At the ML-r2SCAN level, Li2La2VAsO2 (space group P-31m) shows a longitudinal sound speed of 5.21 km/s.
According to ML-r2SCAN, Sr5YAl2 (space group I4/mcm, #140) has a longitudinal sound speed of 3.53 km/s.
At the ML-r2SCAN level, Ca2FeAlAsO3 (space group P4/nmm, #129) shows a longitudinal sound speed of 6.88 km/s.
At the ML-r2SCAN+rVV10 level, RbNaTl2Cd2Se6 (space group Cc, #9) shows a longitudinal sound speed of 2.67 km/s.
At the ML-r2SCAN+U level, LaS3O9 (space group Cc, #9) shows a longitudinal sound speed of 3.56 km/s.
At the ML-r2SCAN level, CaGaAlS4 (space group P4/nbm) shows a longitudinal sound speed of 5.25 km/s.
At the ML-r2SCAN level, Hg2(SO4)3 (space group R-3, #148) shows a longitudinal sound speed of 3.16 km/s.
According to ML-r2SCAN+rVV10, C16H15NO (space group P1, #1) has a longitudinal sound speed of 3.73 km/s.
According to ML-r2SCAN, Ba12Sr3Y (space group P4/mmm, #123) has a longitudinal sound speed of 2.31 km/s.
At the ML-r2SCAN level, HfZrAg (space group P4/nmm, #129) shows a longitudinal sound speed of 4.25 km/s.
According to ML-r2SCAN, Mg9Zr3Sc13Ga (space group P-3c1, #165) has a longitudinal sound speed of 5.60 km/s.
According to ML-r2SCAN+rVV10, NaAlS3O6Cl4 (space group Pnma) has a longitudinal sound speed of 3.35 km/s.